| Crystal | Space group | Case | Theory | Remark | Result |
|---|---|---|---|---|---|
| BaGa2Te2S2 | Cccm, No. 66 | (011) surface plane | ML-r²SCAN | - | ionization energy 5.94 eV |
| crystalline PtRu gate electrode on a-ZrO2, with 2 interfacial O atoms per nm² | - | - | ML-r²SCAN | a learned potential made the glass; this method failed a lab check | effective work function 5.16 eV |
| TiN(001)/Y2SiO5(−111) (X2 oxyorthosilicate structure) interface | - | - | ML-r2SCAN+rVV10 with HSE06 band edges | - | electron barrier 2.01 eV |
| Fm-3m YSb(100) on F-43m LiZnN(100) | - | - | ML-r2SCAN+rVV10 with HSE06 band edges | this method failed a lab check | electron barrier 0.92 eV |
| PbPt4Sc3O8 | R-3m, No. 166 | - | ML-r²SCAN | - | phonon-limited resistivity at 300 K 19.6 μΩ cm |
| Co3BeSi4 | C2/m, No. 12 | (101) surface plane | an ML model of the study of adsorption in HSE06 (starting from r2SCAN's structures) | - | adsorption energy of H by HSE06 -0.65 eV |
| rhombohedral KLaTe2(10-14) with a hexagonal CdS(10-10) overlayer | - | - | ML-r2SCAN+rVV10 | this method failed a lab check | work of separation 0.55 J/m² |
| Cd3Y2O6 | I-43m, No. 217 | substitutional terbium impurity at the cadmium site (TbCd) | ML-HSE | further charges may be stable; 4f levels left out | transition level above valence band (+1/0) 2.81 eV |
| Ho2Rh3Ga | R-3m | - | ML-r²SCAN | - | plasma frequency 4.08 eV |
| Cs2SiGe3P6 | Cmmm, No. 65 | Cs–Ge antisite pair, charge: 0 | ML-r²SCAN | - | energy to exchange two nearby atoms 3.82 eV |
| FeGaW amorphous alloy (atomic ratio Fe:Ga:W = 73:18:9) | - | - | ML-r²SCAN | a learned potential made the glass | density 9.08 g/cm³ |
| R-3c AlF3(01-12) on P42/mnm SnO2(100), fit 2 | - | - | ML-r2SCAN+rVV10 with HSE06 band edges | - | valence offset (film less substrate) -2.31 eV |